Estimates for ideal, clean interfaces

formula  theory  remark  work of separation per unit area [J/m2]
Pnma CoB(210) on P21/m HfTe3(001)  ML-r²SCAN+rVV10  -  1
NbAs2(001) (C2/m) on top of RuSi(110) (P2_13)  ML-r²SCAN+rVV10  this method failed a lab check: work of separation  3.1
Cu(100) (Fm-3m) on top of Ta6S(001) (C2/c)  ML-r²SCAN+rVV10  -  4.5
CaAgAs(10-10) (P-62m) on top of GeTe(111) (Fm-3m)  ML-r²SCAN+rVV10  -  1.2